These calculated values have been blurred a little, so none is exact

{"formula": "4H-SiC", "sg": "P63mc", "case": "F on C's site next to Mg on Si's site", "xc": "approximate hybrid DFT (HSE06)", "binding energy (neutral defects, positive means attraction) [eV]": 5.58}
{"formula": "hexagonal La2O3", "sg": "P-3m1", "case": "Si on La's site next to Zr on La's site", "xc": "approximate hybrid DFT (HSE06)", "remark": "the host may rearrange around Si_La–Zr_La(0); a level of Zr_La(0) may be missing", "binding energy (neutral defects, positive means attraction) [eV]": 1.13}
{"formula": "baddeleyite-type hafnium(IV) oxide", "case": "N on the O site next to Y on the Hf site", "xc": "approximate hybrid DFT (HSE06)", "remark": "the host may rearrange around N_O–Y_Hf(+5); N_O–Y_Hf(+5) may not be converged; N_O(+5) may not be converged", "binding energy (N_O (q = +5) + Y_Hf (q = 0) -> (N_O-Y_Hf) (q = +5), positive means attraction) [eV]": 1.48}
{"formula": "corundum (aluminum(III) oxide)", "case": "C on the Al site next to Si on the Al site", "xc": "approximate hybrid DFT (HSE06)", "remark": "C_Al–Si_Al(-4) can rearrange into a lower defect; C_Al–Si_Al(-4) has rearranged away from the named sites; the host may rearrange around C_Al–Si_Al(-4); C_Al–Si_Al(-4) may not be converged; the host may rearrange around C_Al(-3)", "binding energy (C_Al (q = -3) + Si_Al (q = -1) -> (C_Al-Si_Al) (q = -4), positive means attraction) [eV]": 2.99}